Estimates, from a fitted model

Columns: ML-estimated volume modulus [GPa]; ML-estimated thermal conductivity [W/(m K)]
KSb3 is 15.8 1.2
In₂TeSe is 32.2 1.9
Mg₆Co₃BH₂₁ is 61 3.0
FePd₀.₀₄₆Te₀.₈₇₄ is 38.6 2.4
W₂N is 382 28
NaCaTeHO₄ is 38.4 1.5
Sr₂NiTe₂Cu₂O₂ is 59 1.5
Ag₄B₃ is 115 30
K₀.₉₉₇Na₀.₀₀₃GaGeO₄ is 52 3.1
NaLa(CrO4)2 is 70 2.5
Ta0.9Nb0.1 is 197 50
Li₃Zn₆N₅ is 127 9
SmLi₀.₁H₀.₉SO₅ [P2₁/c] is 77 1.6
EuGdSi₃ is 76 6.3
CsCaMg₂F₇ is 58 1.8
Ca₀.₈Sr₁.₂TiO₄ is 131 2.6